Predictions of a model fitted to DFT for known or invented materials:

- orthorhombic MnCaSrSe₃ [#63]: ML-r2SCAN+rVV10 hydrostatic bulk modulus 41 GPa
- triclinic Ni₄Y₁₃Ca₁₃ [#2]: ML-r2SCAN meta-GGA hydrostatic bulk modulus 26 GPa
- Ca9Ta7Ga3Rh9 [Cmmm]: ML-r2SCAN meta-GGA hydrostatic bulk modulus 77 GPa
- Sc4Pt3Ge [Pmm2]: ML-r2SCAN meta-GGA hydrostatic bulk modulus 119 GPa
- triclinic Bi₂MnS₆ [#1]: ML-r2SCAN+rVV10 hydrostatic bulk modulus 30 GPa
- monoclinic MoW₂Se₂O₄ [#9]: ML-r2SCAN+rVV10 hydrostatic bulk modulus 72 GPa
- tetragonal Y₂LaBaO₅ [#129]: ML-r2SCAN+U hydrostatic bulk modulus 111 GPa
- CaScCoO4 [P-1]: ML-r2SCAN+U hydrostatic bulk modulus 136 GPa